The numbers that follow are not calculations or measurements: all are machine-learned estimates of what the specified method would give. Some random noise has been added.

The segregation energy (best interface site versus semiconductor bulk, negative values favour pile-up) that ML-estimated DFT (r2SCAN) assigns to MoAl5 on Ge(111) with the Cr interstitial at the interface (remark: an idealized interface) is -3.2 eV.
Using ML-estimated hybrid DFT (HSE06), we find that the binding energy (neutral defects, energy cost of separating the pair) for antimony on the silicon site neighboring a silicon vacancy in zincblende SiGe (ordered mixed crystal) is 1.5 eV.
Entry for the Ag(111)-on-SrO(001) interface carrying 13.6 O atoms per square nanometre (remark: not checked against measurements): ML-estimated DFT (r2SCAN) relaxed separation energy per unit area = 1.21 J m-2.
Estimated association energy for neutral pair from neutral constituents (positive means attraction) for the Zn_Si–Ru_i complex in zinc blende Si0.5Ge0.5 (F-43m, no. 216, alloy with ordered site occupancy) (ML-estimated hybrid DFT (HSE06)): 1.7 eV.
Method: ML-estimated DFT (r2SCAN); property: segregation energy per dopant atom; structure: one Co atom in an interstitial position at the plane of contact between Pt2Si (ThH2 type) and Si(110) (remark: an idealized interface); value: -1.1 eV.
Note that the ML-estimated DFT (r2SCAN) minimum segregation energy (interface minus semiconductor interior, at the most favourable site) for the a-Lu0.8Ti0.2O1.6/Si(001) interface with the Au interstitial (remark: an idealized interface; a learned potential made the glass) is -1.2 eV.
What does ML-estimated r2SCAN+rVV10 give for the relaxed work of separation (impurity left on the energetically preferred surface) of a layer of Nb(110) on a substrate of HfSi2(111) with 14.0 atoms/nm² of O sandwiched between them (remark: this method has passed no lab check, and failed one on pairs that react)? 0.9 J m-2.
The ML-estimated DFT (r2SCAN) functional places the relaxed work of separation (cost per unit area of detaching the film, with the impurity on the more favourable face) for IrO2(110) covered first with 3.8 atoms/nm² of N and then with Pt(111) (remark: not checked against measurements) at 1.06 J m-2.
At the ML-estimated hybrid DFT (HSE06) level, the binding energy of the complex for neutral defects (energy released on pairing) for Ta in an interstitial position next to a substitutional Ni dopant in diamond-cubic germanium is 2.6 eV.
Checked the ML-estimated DFT (r2SCAN) interfacial segregation energy for a-Al2Ti2O7 on Si(001) with substitutional P at the interface (remark: an idealized interface; a learned potential made the glass) and got about -0.75 eV.
ML-estimated hybrid DFT (HSE06) | H on O's site next to La on Zr's site in HfZrO4 (Pc, an ordered alloy) | pairing energy (positive = bound) for neutral defects | 1.0 eV
We consider an extra S atom between lattice sites at the interface between Gd5Si3 and Si(111) (remark: an idealized interface), for which the ML-estimated DFT (r2SCAN) dopant segregation energy (positive if the dopant prefers the semiconductor interior to every interface site) is -4.9 eV.
Result for an interface holding 7.1 atoms/nm² of F between Al(111) and HfC(110) (remark: this method has passed no lab check, and failed one on pairs that react), ML-estimated r2SCAN+rVV10 level, relaxed separation work: about 2.8 J m-2.
